ML-r²SCAN+U gives Hg11 O26 V6 (P-1, no. 2) a Young's modulus of 42.1 GPa.

ML-r²SCAN+rVV10 predicts that Imm2 Cu2SnTe3(010) on Fm-3m CaSe(100) has an interface dipole of 0.61 eV.